Estimates from a network trained on simulations for materials that may not exist (not calculations):

ML-r2SCAN+rVV10 run on SiKON glass (32.7 at.% Si, 7.7 at.% K, 40.6 at.% O and 19.1 at.% N) (remark: a learned potential made the glass) finished: elastic modulus = 81 GPa